Tb3MgBr3 [I4132]
functional: ML-r2SCAN+rVV10
reflectivity at the bottom of the spectral dip: 28 %

Ag3AlSe4 [#121]
functional: ML-r²SCAN
reflectivity at the bottom of the spectral dip: 2 %

SrAgGeSn2 [#119]
functional: ML-r²SCAN
reflectivity at the bottom of the spectral dip: 53 %

FRu3Al2 [P6/mmm]
functional: ML-r²SCAN
reflectivity at the bottom of the spectral dip: 48 %

CaMgSb2 [#129]
functional: ML-r2SCAN+rVV10
reflectivity at the bottom of the spectral dip: 19 %

BaW16O42(As2O7)2 [#216]
functional: ML-r2SCAN+U
reflectivity at the bottom of the spectral dip: 5 %

Ca2CuNiSe2 [#47]
functional: ML-r²SCAN
reflectivity at the bottom of the spectral dip: 26 %

Ba3Pd7In2 [#47]
functional: ML-r²SCAN
reflectivity at the bottom of the spectral dip: 46 %

Ba3Cr2Fe4 [#12]
functional: ML-r²SCAN
reflectivity at the bottom of the spectral dip: 44 %

Ca4InGa5Sn3Pd2 [#187]
functional: ML-r²SCAN
reflectivity at the bottom of the spectral dip: 54 %

CaRhGa [#129]
functional: ML-r²SCAN
reflectivity at the bottom of the spectral dip: 42 %

Mn2GeTaSe6 [#62]
functional: ML-r2SCAN+rVV10
reflectivity at the bottom of the spectral dip: 32 %

La2Pd3InP4 [P-4m2]
functional: ML-r²SCAN
reflectivity at the bottom of the spectral dip: 44 %

Sr2CuBi3 [#25]
functional: ML-r2SCAN+rVV10
reflectivity at the bottom of the spectral dip: 41 %

ScZrSe3 [#12]
functional: ML-r²SCAN
reflectivity at the bottom of the spectral dip: 21 %

SbNiPt [#40]
functional: ML-r²SCAN
reflectivity at the bottom of the spectral dip: 47 %